Machine-learning estimates, not calculations

Ti(0001) coating on CeO2(111) (fluorite type); ML-predicted r2SCAN+rVV10 (remark: this method failed a lab check: a work of adhesion's change between two substrates); work of separation (WoS): 3.89 J m-2
Fm-3m PtSn2(110) on F-43m BP(110); ML-predicted r2SCAN+rVV10 (remark: this method failed a lab check: work of separation); work of interfacial separation: 1.76 J m-2
Ir(111) coating on MgTiO3(10−14) (ilmenite type); ML-predicted r2SCAN+rVV10 (remark: this method failed a lab check: a work of adhesion's change between two substrates); work of separation (WoS): 1.24 J m-2
Cs(111) (Im-3m)/Sb2Te(0001) (P-3m1) stack; ML-predicted r2SCAN+rVV10; work of interfacial separation: 0.67 J m-2
Sr(001) on GeO2(100) (rutile structure); ML-predicted r2SCAN+rVV10 (remark: this method failed a lab check: a work of adhesion's change between two substrates); work of separation (WoS): 2.41 J m-2
Fm-3m ScB12(110) on Pnma ScAlO3(001); ML-predicted r2SCAN+rVV10 (remark: this method failed a lab check: work of separation); work of interfacial separation: 3.06 J m-2
Dy(10-10) (P63/mmc)/NbIr(110) (P4/mmm) stack; ML-predicted r2SCAN+rVV10; work of interfacial separation: 3.58 J m-2
Ag(111) coating on Al-terminated Ta2AlC(0001) (211 MAX type); ML-predicted r2SCAN+rVV10 (remark: this method has passed no lab check, and failed one on pairs that react); work of separation (WoS): 2.61 J m-2
YGa2(0001) (P6/mmm)/LiPb(11-20) (R-3m) stack; ML-predicted r2SCAN+rVV10; work of interfacial separation: 1.74 J m-2
Sc2Se3(001) (Fddd)/NaI(110) (Fm-3m) stack; ML-predicted r2SCAN+rVV10; work of interfacial separation: 0.44 J m-2
ZrAl3(001) (I4/mmm)/Ti2GaN(0001) (P63/mmc) stack; ML-predicted r2SCAN+rVV10; work of interfacial separation: 4.12 J m-2
Pa-3 CuS2(100) on R-3m CuAlO2(01-12); ML-predicted r2SCAN+rVV10 (remark: this method failed a lab check: work of separation); work of interfacial separation: 0.72 J m-2
KHoS2(0001) (R-3m)/K2PdCl4(100) (P4/mmm) stack; ML-predicted r2SCAN+rVV10; work of interfacial separation: 0.79 J m-2
Ca(111) coating on Ti-terminated Ti2AlN(0001) (211 MAX type); ML-predicted r2SCAN+rVV10 (remark: this method has passed no lab check, and failed one on pairs that react); work of separation (WoS): 2.41 J m-2
RuB2(001) (Pmmn)/Sn(101) (I41/amd) stack; ML-predicted r2SCAN+rVV10; work of interfacial separation: 2.84 J m-2
YScO3(100) (Pnma)/Si3N4(10-10) (P31c) stack; ML-predicted r2SCAN+rVV10; work of interfacial separation: 3.11 J m-2